Estimated by a model fitted to DFT

Within ML-HSE06, Se on C's site next to interstitial C in 4H-SiC (remark: shallow levels aren't counted) is found to have a depth of the +2/+1 level below the CBM of 2.01 eV.
Within surrogate HSE06, the nearest-neighbour pair of a single B atom replacing In and La substituting for In in bixbyite In2O3 (remark: shallow levels aren't counted) is found to have a transition level below conduction band (+1/0) of 1.79 eV.